- Ba3Sc4Co3O12 (P21): ML-r²SCAN longitudinal piezoelectric d constant maximised over direction 4 pC/N
- Nd₂V₂I (neodymium vanadium iodide) (P6̄m2, No. 187): ML-r2SCAN+rVV10 average interband ε₂ between 800 and 2500 nm 25
- AuTeO4F (C2/m): ML-r²SCAN energy separation between the two highest valence bands 0.05 eV
- C₁₀H₉ClCuN₂O₅ (C2/m, No. 12): ML-r²SCAN stabilisation energy of the hole polaron 208 meV